Surrogate-model predictions

{"formula": "HfZrO4", "sg": "Pc", "case": "Si-on-Zr substitution and substitutional La on the Zr site on neighbouring sites, an ordered alloy", "xc": "ML-estimated HSE06", "binding energy (positive if they attract) (La_Zr(-1) + Si_Zr(-2) → La_Zr–Si_Zr(-3)) [eV]": 0.04}
{"formula": "hexagonal La2O3", "case": "Li_La-Mo_La pair", "xc": "estimated HSE06", "remark": "shallow levels aren't counted", "transition level for +3/+1 relative to the VBM [eV]": 0.97}